Estimates, from a fitted model

Columns: ML-estimated surface electron affinity [electron-volts]; ML-estimated θ_D [kelvins]; ML-estimated energy gap [electron volts]; ML-estimated volume per atom [Å³]; ML-estimated hardness [GPa]
GaAs0.94P0.06 = 4.23 349 1.5 22.5 6.8
Mg1.32Sn0.68C2 = 3.39 385 2.2 15.24 5.1
Ba3Cu2Sn2S8 = 3.21 258 1.8 24.5 2.35
K2Na3SbF8 = 0.93 301 5.5 15.76 1.40
thallium tin trichloride = 2.91 140 3.4 29.5 0.338
TiH6CNCl3 = 3.84 253 2.7 13.52 1.26
AgAlGeS4 = 4.26 270 3.1 21.9 3.48
CH6NMnCl3 = 2.54 264 4.3 12.99 1.06
Mg3Tl6Sn7Se2S18 = 3.66 189 2.0 26.0 0.92
BaCs2SiS4 = 1.14 164 4.1 31.6 1.40
Sr0.25Ca0.75O = 0.54 558 6.2 14.65 5.9
CH6NPdCl3 = 3.93 224 2.7 13.06 1.26
PrV6S8 = 4.16 402 0.06 16.56 4.77
AlAs0.97Sb0.03 = 4.11 387 2.1 22.9 5.8
Ag3GeS4 = 4.60 205 1.9 22.1 1.53
CCs6NPdF3 = 0.89 128 2.4 30.3 1.35
CdH8C4S4V6 = 3.89 411 1.2 11.01 4.52
BiN = 4.02 239 0.41 17.87 3.22
C3CdKN3S3 = 2.57 176 4.1 20.9 1.37
Cl7RbW = 4.76 146 2.5 27.6 1.00
GaAs2Se6 = 4.40 171 1.7 26.9 1.14
Ba3In2N4 = 1.73 267 1.4 20.1 4.79
Zn0.92Mg0.08O (P6_3mc, hexagonal) = 4.52 432 3.4 12.06 5.0
ZrPd3S8 = 4.81 255 1.1 19.41 3.18
GaH5CBr3N2 = 3.04 176 3.6 16.74 1.05
ZnIn2Se3.67Te0.33 = 4.93 205 1.8 27.4 1.92
CaTe0.03Se0.97 = 2.45 320 4.0 26.2 2.00
Zn0.82Mg0.18O = 4.17 446 3.6 12.00 5.3
KTi3HgN3O3 (P2_1/m, monoclinic) = 2.88 350 2.1 14.07 6.7
NdPbF7 = 5.46 247 4.6 15.13 2.35
ordered Cs2Zn3Si3S0.5Se9.5 = 2.60 185 3.1 28.3 2.17